- Sr2Au6Ag (Fm-3m): ML-r2SCAN atomic volume 23 Å³/atom